Output of a DFT surrogate for real and hypothetical materials (not simulated directly).

| crystal | symmetry | system | functional | remark | change of net moment [μB] |
|---|---|---|---|---|---|
| iron | Im-3m | neutral vacancy, iron-rich environment | ML-r²SCAN | - | -1.81 |
| Sc5Au4Cr | P4/mmm | neutral Sc vacancy, Sc-rich | ML-r²SCAN | - | 0.23 |
| CrLaTeO6 | P-31c | neutral tellurium vacancy, tellurium-rich environment | ML-r²SCAN+U | - | 1.46 |
| BiNbO4 | Pnna | neutral Bi vacancy, Bi-rich | ML-r²SCAN | - | 1.01 |
| Cr2Nb7S7O5 | Pm-3m | neutral sulfur vacancy, sulfur-rich environment | ML-r²SCAN | - | 0.01 |
| barium zinc oxysulfide | Cmcm | neutral zinc vacancy, zinc-rich environment | ML-r²SCAN | - | 0.00 |
| InCsC3ClF9 | P213 | neutral cesium vacancy, cesium-rich environment | ML-r²SCAN | - | 1.02 |
| germanium ditelluride | Cmmm | neutral germanium vacancy, germanium-rich environment | ML-r²SCAN | - | 0.00 |
| Gd3La9SrBaO20 | R-3 | neutral lanthanum vacancy, lanthanum-rich environment | ML-r²SCAN | - | 0.37 |
| TiY4Sb5 | I4/m | neutral yttrium vacancy, yttrium-rich environment | ML-r²SCAN | - | 0.00 |
| Nb5Te4 | I4/m | neutral Te vacancy, Te-rich | ML-r²SCAN | - | 0.00 |
| SrLaON | Pmma | neutral La vacancy, La-rich | ML-r²SCAN | - | 1.17 |
| olivine-type Ca2GeS4 | - | neutral germanium vacancy, germanium-rich environment | ML-r²SCAN | - | 0.00 |
| Lu2Ge2Se7 | P41212 | neutral Se vacancy, Se-rich | ML-r²SCAN | - | 0.00 |
| Ni2SnGe2 | I4/mmm | neutral germanium vacancy, germanium-rich environment | ML-r²SCAN | - | -0.01 |
| MoYSr2O6 | P-1 | neutral strontium vacancy, strontium-rich environment | ML-r²SCAN+U | - | -0.24 |
| Ba8As4I3F | R-3m | neutral barium vacancy, barium-rich environment | ML-r²SCAN+rVV10 | - | 1.62 |
| hafnium diboride | P6/mmm | neutral boron vacancy, boron-rich environment | ML-r²SCAN | - | 0.00 |
| Mg9NaSi2O3 | P21 | neutral oxygen vacancy, oxygen-rich environment | ML-r²SCAN | - | 0.00 |
| Zn5TiSc2B2 | P4/mbm | neutral scandium vacancy, scandium-rich environment | ML-r²SCAN | - | 0.00 |
| Mn3V | I4/mmm | neutral vanadium vacancy, vanadium-rich environment | ML-r²SCAN | - | 2.80 |
| CuSiO3 | Pm-3m | neutral Si vacancy, Si-rich | ML-r²SCAN | - | 0.47 |
| In4Mn | Im-3m | neutral indium vacancy, indium-rich environment | ML-r²SCAN | - | 0.02 |
| AlAu6Mg2 | P42/mnm | neutral aluminum vacancy, aluminum-rich environment | ML-r²SCAN | - | 0.01 |
| rubidium difluorophosphate | Pnma | neutral fluorine vacancy, fluorine-rich environment | ML-r²SCAN | - | 1.01 |
| tetragonal inverse spinel zinc germanate | - | neutral oxygen vacancy, oxygen-rich environment | ML-r²SCAN | - | 0.01 |
| Ga2Cu8Ag | C2/m | neutral Ag vacancy, Ag-rich | ML-r²SCAN | - | 0.00 |
| Ho2O3 | Pna21 | neutral O vacancy, O-rich | ML-r²SCAN | 4f moments left out | -0.01 |
| SrPt5Sb | P4/mmm | neutral strontium vacancy, strontium-rich environment | ML-r²SCAN | - | 0.00 |
| Pt2Ni2Ce3Ge4 | Immm | neutral germanium vacancy, germanium-rich environment | ML-r²SCAN | - | 0.02 |
| Zn2Pt2Sr3Ge4 | Immm | neutral platinum vacancy, platinum-rich environment | ML-r²SCAN | - | 0.00 |
| sodium ditungstate | P-1 | neutral oxygen vacancy, oxygen-rich environment | ML-r²SCAN | - | 0.01 |